Compound & Symmetry & System & Method & Remark & Result \\
\hline
rhombohedral Mg$_{3}$Sc$_{6}$YZn$_{6}$ & R-3m, no. 166 & - & ML-r²SCAN & - & hyperbolic window width 0.000 eV \\
monoclinic C$_{9}$Ca$_{4}$La$_{2}$Mg$_{3}$Si$_{12}$ & C2, no. 5 & - & ML-r²SCAN & - & Θ$_{D}$ 598 K \\
a-Sb$_{0.38}$P$_{0.24}$As$_{0.19}$Te$_{0.19}$ & - & - & ML-r2SCAN+rVV10 & a learned potential made the glass & mean number of nearest neighbours 2.9 \\
triclinic Ba$_{2}$Cl$_{4}$Hg$_{3}$Se$_{7}$ & P1, no. 1 & calculated at 300 K & ML-r2SCAN+rVV10 & - & frequency at 50% cumulative lattice thermal conductivity 19.9 cm⁻¹ \\
rhombohedral InNiSrZn & R3m, no. 160 & - & ML-r²SCAN & - & electrical resistivity times electron mean free path (ρ·λ) for transport along the best axis 12.0 ×10⁻¹⁶ Ω m² \\
monoclinic Cs$_{4}$S$_{13}$Tc$_{6}$ & C2/c, no. 15 & - & ML-r2SCAN+rVV10 & - & estimated minimum vertical gap between the valence and conduction bands 1.19 eV \\
orthorhombic Au$_{2}$BaIn$_{5}$ & Immm, no. 71 & - & ML-r²SCAN & - & cell volume per atom 25.7 Å³ per atom \\
trigonal BiBr$_{6}$CdK & P-31c, no. 163 & - & ML-r2SCAN+rVV10 shifted to the HSE06 gap & - & η$_{max}$ of an ideal 0.5 μm thick solar cell (direct transitions only) 0.0 % \\